According to ML-r²SCAN+rVV10, gallium(010) in contact with YLF(112) (remark: this method failed a lab check) has a work of separation W_sep of 0.32 J/m2.
At the ML-r²SCAN+rVV10 level, TiN(001) on LiGaO2(100) (β-NaFeO2 structure) (remark: this method failed a lab check) shows a work of separation W_sep of 1.96 J/m2.
According to ML-r²SCAN+rVV10, thallium(0001) in contact with hafnium carbide (110) (remark: this method failed a lab check) has a work of separation W_sep of 2.09 J/m2.
At the ML-r²SCAN+rVV10 level, nickel(001) in contact with nickel disilicide (111) (remark: this method failed a lab check) shows a work of separation W_sep of 4.01 J/m2.
According to ML-r²SCAN+rVV10, silver(001) in contact with K-terminated potassium magnesium fluoride (001) (remark: this method failed a lab check) has a work of separation W_sep of 0.30 J/m2.
At the ML-r²SCAN+rVV10 level, CuAu(101) on VSi-ended V3Si(001) (A15 structure) (remark: this method failed a lab check) shows a work of separation W_sep of 3.37 J/m2.
According to ML-r²SCAN+rVV10, sodium(110) in contact with Ti-terminated Ti2GaC(0001) (remark: this method failed a lab check) has a work of separation W_sep of 1.42 J/m2.
According to ML-r²SCAN+rVV10, iridium(111) in contact with dinickel silicide (210) (remark: this method failed a lab check) has a work of separation W_sep of 4.50 J/m2.
At the ML-r²SCAN+rVV10 level, Pt(001) on Nb-ended NbB2(0001) (aluminium diboride structure) (remark: this method failed a lab check) shows a work of separation W_sep of 6.18 J/m2.
According to ML-r²SCAN+rVV10, scandium(0001) in contact with Ti-terminated titanium silicon carbide (0001) (remark: this method failed a lab check) has a work of separation W_sep of 3.50 J/m2.
At the ML-r²SCAN+rVV10 level, Co(0001) on Ti-ended Ti2AlC(0001) (211 MAX structure) (remark: this method failed a lab check) shows a work of separation W_sep of 5.10 J/m2.
At the ML-r²SCAN+rVV10 level, rhenium(0001) in contact with hafnium germanate (001) (remark: this method failed a lab check) shows a work of separation W_sep of 1.67 J/m2.
According to ML-r²SCAN+rVV10, platinum(001) in contact with N-terminated ditantalum nitride (11−21) (remark: this method failed a lab check) has a work of separation W_sep of 3.49 J/m2.
At the ML-r²SCAN+rVV10 level, tin(100) in contact with titanium nitride (001) (remark: this method failed a lab check) shows a work of separation W_sep of 1.06 J/m2.
At the ML-r²SCAN+rVV10 level, gallium(010) in contact with yttrium fluoride (111) (remark: this method failed a lab check) shows a work of separation W_sep of 0.42 J/m2.
According to ML-r²SCAN+rVV10, ruthenium aluminide (110) in contact with lead fluoride (110) (remark: this method failed a lab check) has a work of separation W_sep of 0.78 J/m2.